Task: estimate the ML model of a dielectric-dependent hybrid + SOC result for β-Al1.5In0.5O3/β-Al1.5Ga0.5O3 on β-Al0.5In0.25Ga1.25O3(001) (remark: this method failed a lab check).
Answer: VBM of the first layer relative to the second layer 0.03 eV

Q: What does ML-r2SCAN+rVV10 with HSE06 band edges give for R-3 NaBiO3(0001) on Cmce LaOS(110)?
A: The VBM of the film relative to the substrate is -3.06 eV.

Task: estimate the ML-r2SCAN meta-GGA result for tetragonal La5Au4Ga (#123).
Answer: B0 68 GPa

Task: estimate the ML-r2SCAN with HSE06 band edges result for the point defect Li_{Zn} in monoclinic ordered ZnTe0.5S0.5 (#8) (remark: further charges may be stable).
Answer: acceptor ionization energy (0/1-) 0.05 eV

Q: What does ML-r2SCAN with HSE06's shift give for amorphous Ge84Hf12Ba4 oxide (remark: a learned potential made the glass; this method failed a lab check)?
A: The predicted optical gap E_opt from Tauc extrapolation is 4.81 eV.

Task: estimate the ML-r2SCAN+rVV10 result for a-Si0.82Ca0.11Y0.07O0.947N0.605 (remark: a learned potential made the glass).
Answer: mass density 2.92 g/cm3

Q: What does ML-r2SCAN with HSE06 band edges give for Re2P/InAs(100) (remark: this method failed a lab check)?
A: The electron Schottky barrier is -0.36 eV.

Q: What does ML-r2SCAN+rVV10 give for bilayer CoGeBr (remark: this method failed a lab check)?
A: The ideal work of separation is 0.324 J m⁻².

Task: estimate the ML-r2SCAN+rVV10 with HSE06 band edges result for La(001) in contact with LiF(110) (rock salt type).
Answer: electron Schottky barrier 4.16 eV

Task: estimate the ML-DD-RSH-CAM result for the point defect P_{N} in triclinic C13H8BrI2NO (#2) (remark: further charges may be stable).
Answer: transition level ε(1+/0) measured from the VBM 1.04 eV

Q: What does ML-r2SCAN meta-GGA give for Nb3Sn in contact with ZrO2, interfacial oxygen 4.5 nm⁻² (remark: a learned potential made the glass)?
A: The work of separation W_sep without relaxation is 2.96 J m⁻².

Q: What does ML-r2SCAN with HSE06 band edges give for MoNi4/Si(100), with segregated Ti (remark: this method failed a lab check)?
A: The electron Schottky barrier is 0.51 eV.

Q: What does ML-r2SCAN+rVV10 give for triclinic Sc3PaAs6Pb2S18 (#2) (remark: without LO-TO splitting)?
A: The top zone-centre optical mode is 406 cm⁻¹.

Q: What does ML-r2SCAN meta-GGA give for Mn and Bi on each other's sites in Bi3MnFe3ThO12 (R3) (charge: 0)?
A: The defect formation energy E_form of a closely spaced antisite pair is 1.52 eV.

Q: What does ML-vdW-DF-cx give for SnLu2Se4 (R-3m)?
A: The formation enthalpy is -1.37 eV atom⁻¹.

Q: What does ML-HSE06 hybrid DFT give for monoclinic Ga2Bi3O10 (#15)?
A: The predicted band-gap energy is 0.00 eV.

Q: What does ML-r2SCAN meta-GGA give for triclinic Mg4ScFeSi11O29 (#2)?
A: The formation enthalpy is -3.00 eV atom⁻¹.

Task: estimate the ML-r2SCAN meta-GGA result for Pt alloyed with Ir (T = 750 K).
Answer: Gibbs energy of GB segregation 0.05 eV

Q: What does ML-r2SCAN meta-GGA give for monoclinic UPt7Ag2 (#12)?
A: The formation enthalpy is -0.39 eV atom⁻¹.

Q: What does ML-r2SCAN meta-GGA give for cubic Y2RhMg (#225)?
A: The B0 is 73 GPa.

Q: What does ML-r2SCAN+rVV10 give for the (0001) face of trigonal NaCu2Sn2Bi2Pd2 (#149)?
A: The surface formation energy is 0.51 J m⁻².

Q: What does ML-r2SCAN and HSE06 give for triclinic Ba4CaLa4Ti2ZnO16 (#2)?
A: The total (electronic + ionic) dielectric constant is 36.7.

Q: What does ML-r2SCAN meta-GGA give for MoSr in contact with Al2O3, interfacial oxygen 4.5 nm⁻² (remark: a learned potential made the glass)?
A: The work of separation W_sep without relaxation is 2.25 J m⁻².

Task: estimate the ML-HSE06 hybrid DFT result for the (100) face of monoclinic GaPO4 (#13) (from the bulk band edges).
Answer: ionization potential (IP) 9.52 eV